## (111)-oriented cubic C₆Cr₂₂Nb surface (Fm3̄m)
ML-RPBE results
adsorption energy of CO calculated with the RPBE functional: -2.46 eV

## Rh6In5Zn (Cmmm), (010) surface
an ML model of the study of adsorption in HSE06 (starting from r2SCAN's structures) results
HSE06 adsorption energy of CO: -1.91 eV

## (111)-oriented monoclinic Ga₃Pd₈Sn₁₀Zn₃ surface (P2)
ML-RPBE results
RPBE ΔE_ads(*C): 4.03 eV

## (114)-oriented tetragonal AsGe₂Pt₄Sr₂ surface (I4̄m2)
ML-RPBE results
RPBE ΔE_ads(*H): -0.21 eV

## (101̄0)-oriented trigonal BiPdTe surface (P3m1)
ML-RPBE results
RPBE ΔE_ads(*C): 4.48 eV

## LiPdEu (F-43m), (100) surface
ML-RPBE results
RPBE ΔE_ads(*H): -0.32 eV

## Mg3SbSe4 (I-42m), (001) surface
ML-RPBE results
adsorption energy of OH calculated with the RPBE functional: -0.39 eV

## (112̄0)-oriented rhombohedral BFeY₂ surface (R3m)
ML-RPBE results
RPBE ΔE_ads(*N): -2.05 eV

## (010)-oriented monoclinic Ag₄P₂S₇ surface (C2/c)
an ML model of the study of adsorption in HSE06 (starting from r2SCAN's structures) results
HSE06 adsorption energy of CO: -0.17 eV

## tetragonal niobium subnitride (Nb₂N) (P4₂/mnm), (110) surface
an ML model of the study of adsorption in HSE06+D4 (starting from r2SCAN+rVV10's structures) results
ΔE_ads of O (HSE06-D4): -2.73 eV

## (023)-oriented orthorhombic N₄Ta₂Ti surface (Cmcm)
an ML model of the study of adsorption in HSE06+D4 (starting from r2SCAN's structures) results
ΔE_ads(CO) at the HSE06-D4 level: -1.59 eV

## (011̄4)-oriented trigonal CGa₂Ti₆ surface (P3̄m1)
ML-RPBE results
adsorption energy of CO calculated with the RPBE functional: -3.03 eV

## (112̄0)-oriented rhombohedral Ag₂Mg₂O₃ surface (R3̄m)
ML-r2SCAN results
E_ads(F) from r2SCAN: 0.13 eV

## SrRhAl4 (Cmcm), (041) surface
ML-RPBE results
RPBE ΔE_ads(*N): -1.10 eV

## (0001)-oriented trigonal Ir₂RuY₃ surface (P3̄m1)
ML-RPBE results
RPBE ΔE_ads(*N): -0.99 eV

## (131̄)-oriented monoclinic Ca₂GaV₂ surface (C2/c)
ML-RPBE results
adsorption energy of CH₃ calculated with the RPBE functional: 0.09 eV

## (110)-oriented cubic Nb₆RhSb surface (Pm3̄)
ML-RPBE results
RPBE ΔE_ads(*H): -0.81 eV

## (241̄)-oriented monoclinic Co₃CuZn₁₇ surface (C2)
ML-r2SCAN results
E_ads(Cl) from r2SCAN: -1.38 eV

## (001)-oriented tetragonal BeNi₄Ti surface (P4/nmm)
ML-RPBE results
RPBE ΔE_ads(*N): -0.67 eV

## (100)-oriented chalcopyrite cadmium silicon diphosphide surface
ML-RPBE results
RPBE ΔE_ads(*O): -0.76 eV

## (111)-oriented cubic CaNbO₃ surface (Pm3̄m)
ML-r2SCAN results
E_ads(C) from r2SCAN: 2.60 eV

## (010)-oriented orthorhombic CoFe₂NRh surface (Cmmm)
ML-r2SCAN results
E_ads(S) from r2SCAN: -1.75 eV

## La2SeO6 (P212121), (120) surface
an ML model of the study of adsorption in HSE06 (starting from r2SCAN's structures) results
adsorption energy E_ads of H at the HSE06 level: -1.05 eV

## (0001)-oriented rhombohedral Al₇C₁₆Er₉Hf₄ surface (R3m)
ML-RPBE results
RPBE ΔE_ads(*C): 2.91 eV

## RhPt3ZnIn3 (R-3m), (0001) surface
ML-RPBE results
RPBE ΔE_ads(*H): -0.17 eV

## YZr4SnIrRu (Amm2), (011) surface
an ML model of the study of adsorption in HSE06+D4 (starting from r2SCAN's structures) results
ΔE_ads of H (HSE06-D4): -1.26 eV

## cubic titanium(II) oxide (TiO) (Pm3̄m), (100) surface
ML-RPBE results
RPBE ΔE_ads(*H): -0.34 eV

## (101)-oriented tetragonal SnTi surface (P4/mmm)
an ML model of the study of adsorption in HSE06 (starting from r2SCAN's structures) results
HSE06 adsorption energy of CO: -1.67 eV

## (201)-oriented orthorhombic Sn₅VY surface (Cmmm)
ML-RPBE results
adsorption energy of CO calculated with the RPBE functional: -1.08 eV

## Ir6Pt2B8I (C2/m), (001) surface
an ML model of the study of adsorption in HSE06 (starting from r2SCAN's structures) results
adsorption energy E_ads of S at the HSE06 level: -0.46 eV

## Sr3IrGa (Pmmn), (100) surface
ML-RPBE results
adsorption energy of CO calculated with the RPBE functional: -1.67 eV

## (0001)-oriented hexagonal C₄₈Cr₄₇Zr surface (P6̄2m)
ML-RPBE results
RPBE ΔE_ads(*H): -0.66 eV